{"formula": "SrSn(VO4)2", "sg": "C2/c, monoclinic", "xc": "ML-r²SCAN", "electronic dielectric constant": 3.50}